Approximate values from a learned model

Formula, Symmetry, Functional, Result
Mg7Fe2O9 (magnesium iron oxide), C2/m, ML-r2SCAN+U and HSE06, electronic permittivity 3.3
Pr2MgS4 (praseodymium magnesium sulfide), Pnma, ML-r²SCAN, electronic permittivity 5.1
lithium iron(II) arsenate, Pnma, ML-r2SCAN+U and HSE06, electronic permittivity 3.2
HgHfO3 (mercury hafnium oxide), P2_1/c, ML-r²SCAN, electronic permittivity by r2SCAN 5.2
V2O5, P4, ML-r²SCAN, electronic permittivity by r2SCAN 5.5
Na2HgSn2Se6 (sodium mercury tin selenide), Fdd2, ML-HSE, electronic permittivity 5.7
CuGaRhO4 (copper gallium rhodium oxide), Pm, ML-r²SCAN, electronic permittivity 7.6
TeSeO4, P42/n, ML-r2SCANh, electronic permittivity 4.1
Be3Cu2NiBr6F6, C2/m, ML-HSE, electronic permittivity 3.0
Ag4Ga3Si3O12Cl, P-43n, ML-HSE, electronic permittivity 2.7
Sr2(BH4)(NH2), Fdd2, ML-HSE, electronic permittivity 3.2
Si33Ge31, Pm, ML-r²SCAN, electronic permittivity by r2SCAN 14
Na5Fe2Co4F20 (sodium iron cobalt fluoride), Cm, ML-r2SCAN+U and HSE06, electronic permittivity 2.2
CsRb2PdF5 (cesium rubidium palladium fluoride), P4/mbm, ML-HSE, electronic permittivity 2.3
La2GeMoO8, I-4, ML-r²SCAN, electronic permittivity 4.3
LiCdGaO3 (lithium cadmium gallium oxide), P-1, ML-r²SCAN, electronic permittivity by r2SCAN 3.6